Ba5CeS6 (C2/m) by ML-r2SCAN+rVV10 -> lowest plasmon 1.4 eV
W2Ni8Pt (C2/m) by ML-r2SCAN -> lowest plasmon 16.1 eV